Surrogate-model predictions

formula	functional	work of separation [J/m²]
tetragonal V8N(110) with a cubic TaN(100) overlayer	ML-r2SCAN+rVV10	4.48